Read every value below as a machine-learned estimate of what the stated method would give, not as a calculation or measurement. Some random noise has been added.

Density functional theory with ML-estimated r2SCAN meta-GGA puts the dopant segregation energy (positive if the dopant prefers the semiconductor interior to every interface site) for the Tl/Ge (110) heterointerface hosting Hf at an interstitial site (remark: an idealized interface) at -1.99 eV.
With the ML-estimated r2SCAN meta-GGA functional, the segregation energy (dopant energy at the best interface site minus that inside the semiconductor) for Sn at a site normally held by Ge at the W/Ge (110) interface (remark: an idealized interface) works out to -0.3 eV.
Method: ML-estimated r2SCAN meta-GGA; property: segregation energy (negative when the best interface site is more stable than a site inside the semiconductor); structure: the Na_i defect at the junction of Mo and Si (001) (remark: an idealized interface); value: -1.55 eV.
The value we adopt for the ML-estimated r2SCAN meta-GGA interface segregation energy of Se at a site normally held by Si at the boundary between Si (111) and a film of WC (remark: an idealized interface) is about -2.57 eV.
ML-estimated r2SCAN meta-GGA predicts the bulk-to-interface transfer energy (dopant energy at the best interface site minus that in the semiconductor) for an interstitial Al atom at the interface that SiGe (001) forms with MnSi (remark: an idealized interface) to be -2.6 eV.
